{"compound": "tetragonal Ag2 Bi1 Te4 Y1", "space_group": "I-4, no. 82", "method": "ML-r²SCAN+rVV10", "shear modulus [GPa]": 7.8}
{"compound": "TiRe on Si(111), with segregated S", "method": "ML-r²SCAN with HSE06 band edges", "remark": "this method failed a lab check", "barrier height ΦBn [eV]": 0.35}
{"compound": "hexagonal Ti2InN(0001) on top of cubic BN(100), coincidence cell 2", "method": "ML-r²SCAN+rVV10", "remark": "this method failed a lab check", "ideal work of separation (W_sep) [J/m^2]": 5.28}
{"compound": "amorphous Sb38Ge8Ga41Te13", "method": "ML-r²SCAN+rVV10", "remark": "a learned potential made the glass", "ΔEf [eV atom⁻¹]": 0.00}
{"compound": "a-Al2O3 with a Fe3Al overlayer", "method": "ML-r²SCAN", "remark": "a learned potential made the glass", "unrelaxed work of adhesion [J/m^2]": 1.83}
{"compound": "trigonal B1 Cu6 P1", "space_group": "P-3m1, no. 164", "system": "(0001) surface", "method": "ML-r²SCAN", "WF [eV]": 4.85}
{"compound": "Ag2SnGeS4", "space_group": "Pmn21", "system": "N on S's site", "method": "ML-HSE", "remark": "further charges may be stable", "(+1/0) charge transition level above the VBM [eV]": 0.13}
{"compound": "YTe on GaAs(110)", "method": "ML-r²SCAN with HSE06 band edges", "remark": "this method failed a lab check", "barrier height ΦBn [eV]": 0.61}